These calculated values have been blurred a little, so none is exact.

For reference, the approximate r2SCAN trap level Et − Ev (+/0) for a Ta–vacancy defect pair (Ta(Sn)–V(Sn)) in tetragonal rutile SnO₂ (remark: Ta_Sn–v_Sn(+1) can rearrange into a lower defect; the host may rearrange around Ta_Sn–v_Sn(+1); the host may rearrange around Ta_Sn–v_Sn(0); Ta_Sn–v_Sn can rearrange into a lower defect) is about 0.41 eV.
According to approximate HSE06, the trap level Et − Ev (2-/3-) for a vacancy of Mo next to a vacancy of S in 2H-MoS2 (P63/mmc) (remark: v_Mo–v_S(-3) may not be converged) equals 1.29 eV.
For an Y–H defect pair (Y(Zr)–Hᵢ) in ordered Hf₀.₅Zr₀.₅O₂ (#7, ordered arrangement of the alloy atoms), we find the approximate HSE06 trap level Et − Ev (0/2-) to be 3.4 eV.
The table lists the approximate HSE06 trap level Et − Ev (-/2-) for Nb on Mo's site next to a vacancy of Mo in 2H-MoS2 (P63/mmc) as about 1.0 eV.
For a C–C defect pair (C(N)–C(N)) in wurtzite GaN (#186), the approximate HSE06 trap level Et − Ev (-/2-) is about 1.6 eV.
Evaluating the trap level Et − Ev (3+/2+) for a F–N defect pair (F(O)–N(O)) in rhombohedral LaAlO₃ (remark: the host may rearrange around F_O–N_O(+3); the host may rearrange around F_O–N_O(+2)) with approximate HSE06 gives about 1.17 eV.
The table lists the approximate HSE06 trap level Et − Ev (2-/3-) for a F–Hf defect pair (F(O)–Hf(Al)) in α-Al₂O₃ (#167) (remark: some electrons of F_O–Hf_Al(-3) may be the host's own) as about 8.0 eV.
The trap level Et − Ev (2-/3-) for a Si–vacancy defect pair (Si(Al)–V(O)) in alpha-Al₂O₃ (remark: Si_Al–v_O(-3) can rearrange into a lower defect; Si_Al–v_O can rearrange into a lower defect), according to approximate HSE06, is about 7.21 eV.
We report the approximate PBE0 trap level Et − Ev (6+/5+) for a Cl–N defect pair (Cl(O)–N(O)) in monoclinic ZrO₂ (#14) (remark: Cl_O–N_O(+6) may not be converged; Cl_O–N_O(+5) may not be converged) as about 1.39 eV.
Within approximate HSE06, the trap level Et − Ev (2+/0) for interstitial H next to interstitial H in rutile GeO2 (P42/mnm) (remark: at or just beyond a band edge in HSE06) comes to about 3.82 eV.
